# Properties predicted by machine learning for real and hypothetical materials (not first-principles results)

* NaCuHgSiS4 (space group I-4), Na on Hg's site: ML-r²SCAN with HSE06 band edges (remark: further charges may be stable) (-/0) charge transition level above the VBM 0.24 eV
* Cs₂GeCl₆ (space group Fm-3m, cubic), hydrogen interstitial defect: ML-DFT-HSE06 (remark: further charges may be stable) (-/0) charge transition level above the VBM 3.03 eV
* BaLa₂ZnTeS₄ (space group I4/mcm, tetragonal), phosphorus substitutional on sulfur: ML-r²SCAN with HSE06 band edges (remark: further charges may be stable) (-/0) charge transition level above the VBM 0.38 eV
* InAl₂Sb₃ (space group Cc, monoclinic), vanadium substitutional on indium: ML-DD-RSH-CAM (remark: further charges may be stable) (-/0) charge transition level above the VBM 0.89 eV
* In₃AlAs₄ (space group P-43m, cubic), vanadium substitutional on indium: ML-r²SCAN+rVV10 with HSE06 band edges (remark: further charges may be stable) (-/0) charge transition level above the VBM 1.16 eV
* Li5Ho4Pb4O16F (space group I-4), Ho vacancy: ML-r²SCAN with HSE06 band edges (remark: further charges may be stable; 4f levels left out) (-/0) charge transition level above the VBM 1.51 eV
* AgFeO₂ (space group R-3m, rhombohedral), antisite silver on the iron sublattice: ML-r²SCAN with HSE06 band edges (remark: further charges may be stable) (-/0) charge transition level above the VBM 1.32 eV
* Ba₂ZrSeS₃ (space group Immm, orthorhombic), selenium vacancy: ML-r²SCAN with HSE06 band edges (remark: further charges may be stable) (-/0) charge transition level above the VBM 1.80 eV
* BaZrO₃ (space group R-3c, rhombohedral), nitrogen substitutional on oxygen: ML-r²SCAN with HSE06 band edges (remark: further charges may be stable) (-/0) charge transition level above the VBM 1.91 eV
* Be2ZnS3 (space group Cc), Zn vacancy: ML-DFT-HSE06 (remark: further charges may be stable) (-/0) charge transition level above the VBM 0.91 eV
* Al₂Si₂O₇ (space group C2/c, monoclinic), lanthanum substitutional on silicon: ML-DFT-HSE06 (remark: further charges may be stable) (-/0) charge transition level above the VBM 1.70 eV
* CdZnS₂ (space group P-4m2, tetragonal), nickel substitutional on zinc: ML-DFT-HSE06 (remark: further charges may be stable) (-/0) charge transition level above the VBM 2.22 eV
* AlNbO₄ (space group C2/m, monoclinic), magnesium substitutional on aluminum: ML-r²SCAN with HSE06 band edges (remark: further charges may be stable) (-/0) charge transition level above the VBM 1.10 eV
* YAgO₂ (space group Pnma, orthorhombic), antisite silver on the yttrium sublattice: ML-r²SCAN with HSE06 band edges (remark: further charges may be stable) (-/0) charge transition level above the VBM 1.02 eV
* AgZn3GaS5 (space group P1), Li on Zn's site: ML-r²SCAN with HSE06 band edges (remark: further charges may be stable) (-/0) charge transition level above the VBM 0.27 eV
* KNa₂BO₃ (space group Pmmn, orthorhombic), antimony substitutional on oxygen: ML-r²SCAN with HSE06 band edges (remark: further charges may be stable) (-/0) charge transition level above the VBM 3.33 eV
* BSe (space group P63/mmc), Cl on Se's site: ML-DFT-HSE06 (remark: further charges may be stable) (-/0) charge transition level above the VBM 1.97 eV
* MgSi₂O₅ (space group P-1, triclinic), nitrogen substitutional on oxygen: ML-DFT-HSE06 (remark: further charges may be stable) (-/0) charge transition level above the VBM 2.43 eV
* ZnIn₂GeN₄ (space group I-42m, tetragonal), nitrogen vacancy: ML-r²SCAN with HSE06 band edges (remark: further charges may be stable) (-/0) charge transition level above the VBM 1.86 eV
* Cu₂AlBS₄ (space group I-4, tetragonal), fluorine substitutional on sulfur: ML-DD-RSH-CAM (remark: further charges may be stable) (-/0) charge transition level above the VBM 2.83 eV
* BaRh2Ge4S6 (space group Pbca), N on S's site: ML-DFT-HSE06 (remark: further charges may be stable) (-/0) charge transition level above the VBM 0.18 eV
* Zr₃O₃N₂ (space group C2, monoclinic), nitrogen vacancy: ML-r²SCAN with HSE06 band edges (remark: further charges may be stable) (-/0) charge transition level above the VBM 3.55 eV
* C₄H₈B₈N₂ (space group C2/c, monoclinic), calcium substitutional on hydrogen: ML-r²SCAN with HSE06 band edges (remark: further charges may be stable) (-/0) charge transition level above the VBM 4.35 eV
* PtF₄ (space group Fdd2, orthorhombic), manganese substitutional on platinum: ML-r²SCAN with HSE06 band edges (remark: further charges may be stable) (-/0) charge transition level above the VBM 2.95 eV
* BPO₄ (space group P3₁21, trigonal), interstitial boron: ML-DFT-HSE06 (remark: further charges may be stable) (-/0) charge transition level above the VBM 5.69 eV
* Cs₄In₂BiSb₃ (space group Cmcm, orthorhombic), cesium vacancy: ML-DFT-HSE06 (remark: further charges may be stable) (-/0) charge transition level above the VBM 0.15 eV
* Cu₂ZnGeSe₂S₂ (space group Pmn2₁, orthorhombic), nitrogen substitutional on selenium: ML-DD-RSH-CAM (remark: further charges may be stable) (-/0) charge transition level above the VBM 0.85 eV
* Rb₃GePSe₇ (space group P-1, triclinic), carbon substitutional on selenium: ML-DFT-HSE06 (remark: further charges may be stable) (-/0) charge transition level above the VBM 1.61 eV
* Y₂Si₂O₇ (space group P2₁/c, monoclinic), fluorine substitutional on oxygen: ML-r²SCAN with HSE06 band edges (remark: further charges may be stable) (-/0) charge transition level above the VBM 5.34 eV
* RuPSe (space group P2₁/c, monoclinic), nitrogen substitutional on selenium: ML-r²SCAN with HSE06 band edges (remark: further charges may be stable) (-/0) charge transition level above the VBM 0.40 eV
* Y₃CuGeSe₇ (space group P6₃, hexagonal), magnesium substitutional on yttrium: ML-r²SCAN with HSE06 band edges (remark: further charges may be stable) (-/0) charge transition level above the VBM 0.39 eV
* AgBi₂AlS₅ (space group Cmc2₁, orthorhombic), nickel substitutional on aluminum: ML-r²SCAN with HSE06 band edges (remark: further charges may be stable) (-/0) charge transition level above the VBM 0.29 eV